ML estimates for real and hypothetical materials.

NiPd₅Bi₄Se₄ in C2 by ML-r2SCAN => predicted bandgap energy 0.00 eV
Ba₂AgSi₃ in Fmmm by ML-r2SCAN => predicted bandgap energy 0.00 eV
Ni₂O(BO₃) in Pnma by ML-r2SCAN+U => predicted bandgap energy 0.00 eV
La5SnSi2 in I4/mcm by ML-r2SCAN => predicted bandgap energy 0.00 eV